# Neural-network predictions for materials that may not exist (not calculations)

We ran ML-r²SCAN on Al₂Ga₂O₁₂RuV in P-1, #2 and found that its vibrational Helmholtz free energy at 200 K is 70.8 meV atom⁻¹.
When Ca2Sc2AgRh in P-1 is calculated with ML-r²SCAN, the vibrational Helmholtz free energy at 200 K is -4.1 meV atom⁻¹.
When Bi₂MnNiO₆ in C2/c, #15 is calculated with ML-r²SCAN+U, the vibrational Helmholtz free energy at 200 K is 44.2 meV atom⁻¹.
We ran ML-r²SCAN on Zr3Pt4Si4 in Immm and found that its vibrational Helmholtz free energy at 200 K is 17.3 meV atom⁻¹.
When AgKNa₄S₈Ta₂ in C2/c, #15 is calculated with ML-r²SCAN+rVV10, the vibrational Helmholtz free energy at 200 K is 7.2 meV atom⁻¹.
When AgNiSe₂ in R-3m, #166 is calculated with ML-r²SCAN, the vibrational Helmholtz free energy at 200 K is -7.3 meV atom⁻¹.
When Al₃O₁₄SbSi₂Sr₃ in P321, #150 is calculated with ML-r²SCAN, the vibrational Helmholtz free energy at 200 K is 71.7 meV atom⁻¹.
When CPV₃ in Cmcm, #63 is calculated with ML-r²SCAN, the vibrational Helmholtz free energy at 200 K is 55.0 meV atom⁻¹.
We ran ML-r²SCAN on GaLaO₃ in Pnma, #62 and found that its vibrational Helmholtz free energy at 200 K is 46.1 meV atom⁻¹.
When Br₂Cd in R-3m, #166 is calculated with ML-r²SCAN+U+rVV10, the vibrational Helmholtz free energy at 200 K is -20.0 meV atom⁻¹.
We ran ML-r²SCAN on GaH₃ in Fd-3m, #227 and found that its vibrational Helmholtz free energy at 200 K is 154.7 meV atom⁻¹.
We ran ML-r²SCAN+rVV10 on LaS₂ in P-1, #2 and found that its vibrational Helmholtz free energy at 200 K is 10.8 meV atom⁻¹.
We ran ML-r²SCAN on AuPd₂S₃ in P-3m1, #164 and found that its vibrational Helmholtz free energy at 200 K is 15.2 meV atom⁻¹.
When BiCo₆O₈ in Fm-3m, #225 is calculated with ML-r²SCAN, the vibrational Helmholtz free energy at 200 K is 44.6 meV atom⁻¹.
We ran ML-r²SCAN+rVV10 on Bi₄Ni₃S₉ in C2/m, #12 and found that its vibrational Helmholtz free energy at 200 K is 8.0 meV atom⁻¹.
We ran ML-r²SCAN on La₃N₁₀Pt₂ in C2/m, #12 and found that its vibrational Helmholtz free energy at 200 K is 61.0 meV atom⁻¹.
When K2Ca(AsO3)2Cl2 in I41/amd is calculated with ML-r²SCAN, the vibrational Helmholtz free energy at 200 K is 37.8 meV atom⁻¹.
When BO₉Sm₃Te in P6₃, #173 is calculated with ML-r²SCAN, the vibrational Helmholtz free energy at 200 K is 65.7 meV atom⁻¹.
When La4C9 in I-43d is calculated with ML-r²SCAN, the vibrational Helmholtz free energy at 200 K is 71.9 meV atom⁻¹.
When Ca3B2P4 in P212121 is calculated with ML-r²SCAN, the vibrational Helmholtz free energy at 200 K is 40.9 meV atom⁻¹.
We ran ML-r²SCAN on Ac₄Ag₄O₄S₃Se in P4mm, #99 and found that its vibrational Helmholtz free energy at 200 K is 4.6 meV atom⁻¹.
When In₂O₅Si in Pnma, #62 is calculated with ML-r²SCAN, the vibrational Helmholtz free energy at 200 K is 66.8 meV atom⁻¹.
When Ta3Au4 in Immm is calculated with ML-r²SCAN, the vibrational Helmholtz free energy at 200 K is -12.4 meV atom⁻¹.
When MnO₆TeTl₂ in Amm2, #38 is calculated with ML-r²SCAN+U, the vibrational Helmholtz free energy at 200 K is 38.2 meV atom⁻¹.